ML-r2SCAN+rVV10 predicts that Pb(111) bonded to C-terminated W2C(110) has a separation between the metal and substrate slabs of 2.28 angstrom.
ML-r2SCAN+rVV10 predicts that Ta(110) on Mo2C(111) (ζ-Fe2N structure) has a separation between the metal and substrate slabs of 1.51 angstrom.
ML-r2SCAN+rVV10 predicts that CuPd(110) bonded to CaWO4(001) has a separation between the metal and substrate slabs of 2.14 angstrom.
ML-r2SCAN+rVV10 predicts that Cu(111) bonded to TiO2-terminated BaTiO3(001) has a separation between the metal and substrate slabs of 2.17 angstrom.
ML-r2SCAN+rVV10 predicts that Ce(001) on HfO2(110) (polar orthorhombic hafnia structure) has a separation between the metal and substrate slabs of 1.93 angstrom.
ML-r2SCAN+rVV10 gives V(110) bonded to LaAlO3(10−10) a separation between the metal and substrate slabs of 1.26 angstrom.
ML-r2SCAN+rVV10 gives Pt(111) on C(0001) (graphite structure) a separation between the metal and substrate slabs of 3.32 angstrom.
ML-r2SCAN+rVV10 predicts that Tl(0001) on TiO2-ended BaTiO3(001) (cubic perovskite structure) has a separation between the metal and substrate slabs of 2.62 angstrom.
ML-r2SCAN+rVV10 gives Re(0001) bonded to Re-terminated ReB2(0001) a separation between the metal and substrate slabs of 2.26 angstrom.
ML-r2SCAN+rVV10 predicts that CuPd(110) bonded to C-terminated Ti3AlC(001) has a separation between the metal and substrate slabs of 1.87 angstrom.
ML-r2SCAN+rVV10 predicts that Sc(0001) bonded to rutile-structured TiO2(110) has a separation between the metal and substrate slabs of 0.96 angstrom.
ML-r2SCAN+rVV10 gives Ti(0001) bonded to SrO(001) a separation between the metal and substrate slabs of 2.34 angstrom.